# Machine-learning estimates for known or invented materials (not first-principles results)

Formula, Space group, Theory, Interband ε_2 at 1.25 eV
Zr4ZnGa2AgGe2Ru10, P3, ML-r²SCAN, 20
Ti5ZnGa3, P63/mcm, ML-r²SCAN, 28
V18Al4SiGe3N6, Pm-3, ML-r²SCAN, 37
Ir3Ni6In2Ta6, Pm, ML-r²SCAN, 30
Ta5Ge2As, I4/mcm, ML-r²SCAN, 27
Ca9Y3MgAu6, Pmma, ML-r²SCAN, 22
InPbTl8Te6, I4/m, ML-r²SCAN, 8
Sc2Cu3Ca, Cmcm, ML-r²SCAN, 23